YVO₄(100) covered by W(110)
functional: ML-r²SCAN+rVV10 with HSE06 band edges
electron injection barrier: 0.39 eV

Ti₂CoCu₃Si₈O₂₄ (space group #12)
functional: ML-r²SCAN+U
hole effective mass m_p*: 16.7 m₀

amorphous Nb0.7Ta0.3O2.5 on Si
functional: ML-r²SCAN with hybrid band edges
remark: a learned potential made the glass; this method failed a lab check
electron injection barrier: 0.23 eV

Zr₄V₄Ga₃Si (space group #59)
functional: ML-r2SCAN
bulk modulus B: 124 GPa

Na₇CaSi₈O₇N₉ (space group #1), (010) slab, from the bulk band edges
functional: ML-r²SCAN+rVV10
valence band maximum below the vacuum level: 4.18 eV

Li₃Cr₂W₃F₂₄ (space group #158)
functional: ML-r²SCAN+U
remark: without LO-TO splitting
ω_max(Γ): 759 cm⁻¹

R-3m GeSb2Te4(0001) on P63/mmc CaIn2P2(0001)
functional: ML-r²SCAN+rVV10 with HSE06 band edges
valence-band edge of GeSb₂Te₄ above that of CaIn₂P₂: -0.09 eV

Mn4SiC2 (space group Cmcm), (101) surface
functional: ML-r2SCAN
E_surf: 1.63 J/m2

Ta4ZnGaRu10 (space group R3m), neutral Ru vacancy, Ru-rich
functional: ML-r2SCAN
E_form: 1.32 eV

Hf₁₂Hg₉GeSb₉ (space group #8)
functional: ML-r²SCAN+rVV10
predicted bandgap: 0.00 eV

PbTiO₃–LaGaₓSc₁₋ₓO₃ (x = 0.25) heterointerface, coherently strained to (001)-oriented LaGaO₃
functional: an ML model of a dielectric-dependent hybrid + spin-orbit coupling
remark: this method failed a lab check
valence-band edge of PbTiO₃ above that of LaGa₀.₂₅Sc₀.₇₅O₃: 1.10 eV

CaBeO2 (space group P212121), Ca and Be on each other's sites, charge: 0
functional: ML-r2SCAN
formation energy of a pair of neighbouring anti-site defects: 3.27 eV

RbTm₂Pt₄ (space group #71), (103) slab
functional: ML-r2SCAN
vacuum work function: 3.12 eV

VO2Cl (space group P4/n)
functional: ML-r2SCAN
modulus of elasticity in shear: 13.0 GPa

TeCoIrSb₂ (space group #119)
functional: ML-r2SCAN
bulk modulus B: 104 GPa

Sr₃InAs₃ (space group #51)
functional: ML-r2SCAN
heat of formation: -1.18 eV per atom

monolayer SnS2 on VTe2
functional: ML-r²SCAN+rVV10
unrelaxed work of separation W_sep: 0.26 J/m2

NaScZr₂S₆ (space group #162)
functional: ML-HSE06, on the structure from r²SCAN
ε_∞ (HSE06): 5.85

Zn3Pt on amorphous ZrO2
functional: ML-r2SCAN
remark: a learned potential made the glass
unrelaxed work of separation: 1.18 J/m2

Tl2PbV2O8 (space group R-3m), (01-12) surface
functional: ML-r2SCAN
E_surf: 0.30 J/m2

Ga₃FeCu₁₄Rh₅Au (space group #156), (01-14) slab
functional: ML-PBEsol
E_surf: 1.75 J/m2

Fe₂₂Co₂Ru₃ (space group #119)
functional: ML-r2SCAN
modulus of elasticity in shear: 79 GPa

amorphous Ge25S75
functional: ML-r²SCAN+D3
remark: a learned potential made the glass
energy of formation (E_form): -0.19 eV per atom

AuSn₄(010) [Ccce]/CsAgO(110) [I4/m] interface
functional: ML-r²SCAN+rVV10
remark: this method failed a lab check
ideal work of separation: 0.48 J/m2

TlErS₂(0001) [R-3m]/GaAs(110) [F-43m] interface
functional: ML-r²SCAN+rVV10
remark: this method failed a lab check
ideal work of separation: 0.22 J/m2

Zn₃Bi₂Ge₃O₁₂ (space group #1)
functional: ML-HSE06
predicted bandgap: 4.19 eV

melt-quenched amorphous Si₀.₆₂Ca₀.₃₈O₁.₃₂₃N₀.₁₉₈
functional: ML-r2SCAN
remark: a learned potential made the glass
DC dielectric constant: 8.3

Ba₃Mn₂Co₈As₆O₃₀ (space group #26)
functional: ML-r²SCAN+U and HSE06
static dielectric constant ε_0: 10.6

amorphous La83Si17 oxide
functional: ML-r²SCAN+rVV10
remark: a learned potential made the glass
material density: 5.82 g/cm³

AlSbO₄·H₂O (space group #2)
functional: ML-r2SCAN
high-frequency dielectric constant ε_∞ (r2SCAN): 3.19

Ag₄SbSe₅ (space group #87), (110) slab
functional: ML-r2SCAN
E_surf: 0.36 J/m2

Zn3TeS2 (space group Cc), Co on Te's site, in the growth that favours it most
functional: ML-r²SCAN with HSE06 band edges
remark: further charges may be stable
ΔH_f (E_F = E_VBM + E_g/2): 2.26 eV